Machine-learning estimates, not calculations

With surrogate HSE06, we obtain for Fe on Al's site next to a vacancy of O in α-Al2O3 (R-3c) an E_bind (positive means attraction) for neutral pair from neutral constituents of 1.69 eV. With ML-HSE06, we obtain for the La_Hf–Ti_Zr complex in ordered Hf0.5Zr0.5O2 (Pc, No. 7) (ordered arrangement of the alloy atoms) an E_bind (positive means attraction) for (La_Hf–Ti_Zr)^{0} formed from La_Hf^{0} + Ti_Zr^{0} of 0.34 eV. With ML-predicted HSE06, we obtain for the C_Hf–Cr_i complex in HfO2 (hafnium oxide) (Pca21, No. 29) an E_bind (positive means attraction) for Fermi level at the host's own trapped hole's level of 1.22 eV. Calculations on the P_Si–Si_i complex in c-silicon with ML-HSE06 yield an E_bind (positive means attraction) for neutral pair from neutral constituents of 1.24 eV.